Machine-learning estimates, not calculations

crystal; method; remark; ideal work of separation [J/m2]
NdMg2(110) on top of TlBiS2(10-14); ML-r2SCAN+rVV10; this method failed a lab check: work of separation; 1.99
P213 PtAl(100) on Cmcm ZrGe2(010); ML-r2SCAN+rVV10; -; 2.5
MnPS3(001) on top of LaP(100); ML-r2SCAN+rVV10; -; 0.45
Fm-3m Pt(111) on Fm-3m K2S(111); ML-r2SCAN+rVV10; this method failed a lab check: work of separation; 0.65
Pm-3m TmAu(110) on P63mc CdSe(11-20); ML-r2SCAN+rVV10; this method failed a lab check: work of separation; 1.43
V3B2(201) on top of YGe(111); ML-r2SCAN+rVV10; -; 3.11
SrCN2(01-12) on top of ZnGeAs2(110); ML-r2SCAN+rVV10; -; 0.83
Tl(0001) in contact with Mo2C(111); ML-r2SCAN+rVV10; this method has passed no lab check, and failed one on pairs that react; 1.93